ML-DFT (r2SCAN) gives Ba2 Ir2 O9 Si1 Sr1 [Pnma] a SOC-corrected cohesive energy of 5.59 eV/atom.
ML-DFT (r2SCAN) gives Ir3 La1 Zn2 [P6/mmm] a SOC-corrected cohesive energy of 4.87 eV/atom.
ML-DFT (r2SCAN) gives Ba1 Ca1 Ga1 Pd1 [Amm2] a SOC-corrected cohesive energy of 3.30 eV/atom.
ML-r2SCAN+rVV10 predicts that Ac6Bi4MoO9 [Pm] has a SOC-corrected cohesive energy of 5.78 eV/atom.
ML-DFT (r2SCAN) gives Ni1 Sb1 Ta6 [Pm-3] a SOC-corrected cohesive energy of 6.56 eV/atom.
ML-DFT (r2SCAN) predicts that Ge1 La4 Ru1 [C2/c] has a SOC-corrected cohesive energy of 4.69 eV/atom.
ML-r2SCAN+rVV10 predicts that Ge1 O8 W2 [P-3m1] has a SOC-corrected cohesive energy of 5.97 eV/atom.
ML-r2SCAN+rVV10 predicts that Cs1 S4 Sc5 [C2/m] has a SOC-corrected cohesive energy of 5.08 eV/atom.
ML-r2SCAN+rVV10 gives struvite-type TlMgPO4·6H2O a SOC-corrected cohesive energy of 4.04 eV/atom.
ML-DFT (r2SCAN) gives Ir1 La2 Pd3 Sn4 [P-4m2] a SOC-corrected cohesive energy of 4.66 eV/atom.
ML-DFT (r2SCAN) predicts that Cr4 Hf1 S11 Sn2 [P-6m2] has a SOC-corrected cohesive energy of 4.14 eV/atom.
ML-DFT (r2SCAN) predicts that Se2Sn3 [R-3m] has a SOC-corrected cohesive energy of 3.10 eV/atom.
ML-DFT (r2SCAN) gives C1 Sn1 Ti1 Zr1 [Cmc2_1] a SOC-corrected cohesive energy of 6.02 eV/atom.
ML-DFT (r2SCAN) gives As1 Lu4 N1 Te2 [P2/m] a SOC-corrected cohesive energy of 5.13 eV/atom.
ML-DFT (r2SCAN) predicts that CsTiAu2 [Pmn21] has a SOC-corrected cohesive energy of 3.48 eV/atom.
ML-r2SCAN+rVV10 predicts that Cs1 Rb3 Se9 Si3 Tl2 [I4/mmm] has a SOC-corrected cohesive energy of 3.44 eV/atom.